Estimated by a model fitted to DFT

{"compound": "Mg(0001) [P63/mmc]/Sr2NI(11-20) [R-3m] interface", "method": "estimated r2SCAN+rVV10", "remark": "this method failed a lab check: work of separation", "ideal work of separation [J m-2]": 0.66}
{"compound": "Pn-3m Ag2O(100) on Pa-3 MgSe2(100)", "method": "estimated r2SCAN+rVV10", "ideal work of separation [J m-2]": 1.69}
{"compound": "AlTi4N3(0001) [P63/mmc]/Pt2Ge(10-11) [P-62m] interface", "method": "estimated r2SCAN+rVV10", "ideal work of separation [J m-2]": 5.08}
{"compound": "Rh(111) in contact with TiC(001)", "method": "estimated r2SCAN+rVV10", "remark": "this method has passed no lab check, and failed one on pairs that react", "ideal work of separation [J m-2]": 3.63}
{"compound": "Ag3Sn(100) [Pmmn]/Hf3Te2(001) [I4/mmm] interface", "method": "estimated r2SCAN+rVV10", "ideal work of separation [J m-2]": 0.57}
{"compound": "Cr2O3(0001) [R-3c]/CaCd2As2(0001) [P-3m1] interface", "method": "estimated r2SCAN+rVV10", "ideal work of separation [J m-2]": 1.22}
{"compound": "LaGa2(10-12) [P6/mmm]/MgO(100) [Fm-3m] interface", "method": "estimated r2SCAN+rVV10", "remark": "this method failed a lab check: work of separation", "ideal work of separation [J m-2]": 0.83}
{"compound": "I4/mmm BaO2(001) on Pa-3 RuS2(100)", "method": "estimated r2SCAN+rVV10", "ideal work of separation [J m-2]": 0.71}
{"compound": "Ca(111) in contact with BaO(001)", "method": "estimated r2SCAN+rVV10", "remark": "this method failed a lab check: a work of adhesion's change between two substrates", "ideal work of separation [J m-2]": 0.61}
{"compound": "NbRu(101) [P4/mmm]/Sr2Si(010) [Pnma] interface", "method": "estimated r2SCAN+rVV10", "remark": "this method failed a lab check: work of separation", "ideal work of separation [J m-2]": 2.34}
{"compound": "Fe3Al(100) [Fm-3m]/ZnIn2Se4(100) [I-4] interface", "method": "estimated r2SCAN+rVV10", "remark": "this method failed a lab check: work of separation", "ideal work of separation [J m-2]": 1.74}
{"compound": "Hf(0001) in contact with VC(110)", "method": "estimated r2SCAN+rVV10", "remark": "this method has passed no lab check, and failed one on pairs that react", "ideal work of separation [J m-2]": 5.9}
{"compound": "NbRu(110) [P4/mmm]/CuAl2(110) [I4/mcm] interface", "method": "estimated r2SCAN+rVV10", "ideal work of separation [J m-2]": 3.81}
{"compound": "Nb3B4(001) [Immm]/Ir(110) [Fm-3m] interface", "method": "estimated r2SCAN+rVV10", "ideal work of separation [J m-2]": 5.46}
{"compound": "AuSn4(110) [Ccce]/PrH2(110) [Fm-3m] interface", "method": "estimated r2SCAN+rVV10", "ideal work of separation [J m-2]": 1.43}
{"compound": "P4/mmm CoPt(001) on Fm-3m Li3Sb(111)", "method": "estimated r2SCAN+rVV10", "remark": "this method failed a lab check: work of separation", "ideal work of separation [J m-2]": 2.17}